PbSbTe2 in R-3m, neutral Pb vacancy, Pb-rich | ML-r2SCAN+rVV10 | unrelaxed formation energy E_f: 0.5 eV